Task: estimate the ML-hybrid DFT (HSE06) result for an O interstitial in Be2 O1 Se1 (space group P3m1) (remark: further charges may be stable).
Answer: (+1/0) level relative to the valence band maximum 0.2 eV

Q: What does ML-r2SCAN+rVV10 give for the (10-11) surface of HgInAsSe (space group R3m)?
A: The E_surf is 0.6 J/m^2.

Q: What does ML-RPBE give for the (110) surface of Ti5Si4 (space group P41212)?
A: The E_ad of C using RPBE is 1.2 eV.

Task: estimate the ML-r2SCAN with HSE06's shift result for non-crystalline Al0.6Ti0.27Sr0.13O1.57 (remark: a learned potential made the glass; this method failed a lab check).
Answer: estimated Tauc gap energy E_T 4.5 eV

Q: What does ML-DFT (r2SCAN) give for Al4 Ir5 Mg2 Zn8 (space group Fmmm)?
A: The estimated band gap is 0.0 eV.

Task: estimate the ML-HSE06+SOC result for the In0.9375Ga0.0625As0.5P0.4375Sb0.0625/GaAs1−xSbx (x = 0.875) interface, strained to InAs (001) (remark: this method failed a lab check).
Answer: conduction band step from the first layer to the second layer 0.5 eV

Q: What does ML-DFT (r2SCAN) give for Ca3ZrZn12Au4 (space group Pm)?
A: The formation energy from the elements is -0.4 eV per atom.

Task: estimate the ML-DFT (r2SCAN) result for the (010) surface of GaCo2Al8 (space group Pbam).
Answer: workfunction 4.3 eV

Task: estimate the ML-DFT (r2SCAN) result for dititanium nitride on a gallium arsenide (100) substrate.
Answer: interfacial energy γ 0.9 J/m^2

Task: estimate the ML-r2SCAN+rVV10 result for non-crystalline B0.33Ge0.26Sc0.21Sn0.2O1.73 (remark: a learned potential made the glass).
Answer: tensile modulus 82 GPa

Task: estimate the ML-PBEsol+U result for Be4 Ca1 O12 Sn2 Zn2 (space group P1).
Answer: static dielectric constant ε_0 12

Q: What does ML-DFT (r2SCAN) give for Al9 Ir2 Y1 (space group I41/amd)?
A: The shear modulus G is 54 GPa.

Q: What does ML-HSE06+SOC give for In0.5Al0.5P/AlAs0.75P0.25 on GaAs(110) (remark: this method failed a lab check)?
A: The valence band step from the second layer to the first layer is -0.1 eV.

Q: What does ML-DFT (r2SCAN) give for As1 Ca3 P1 (space group P21/c)?
A: The high-frequency relative permittivity is 7.6.

Q: What does ML-r2SCAN with HSE06 band edges give for AuCu on CdTe(001) (remark: this method failed a lab check)?
A: The barrier height Φ_Bn is 0.4 eV.

Task: estimate the ML-DFT (r2SCAN) result for ordered Mg0.75Cd0.25O (space group Cmmm) (at 300 K).
Answer: phonon thermal conductivity of the isotopically pure crystal 10 W/m·K